ML estimates (not first-principles results)

| crystal | theory | remark | hole barrier from the first layer into the second [eV] |
|---|---|---|---|
| ZnSe–AlxGa1−xAs (x = 0.125) heterointerface, strained to Al0.9375Ga0.0625As (001) | ML-HSE06 with spin–orbit coupling | this method failed a lab check | -0.85 |
| AlP0.5625Sb0.4375/GaAs0.1875P0.8125 on GaAs(001) | ML-HSE06 with spin–orbit coupling | this method failed a lab check | 0.23 |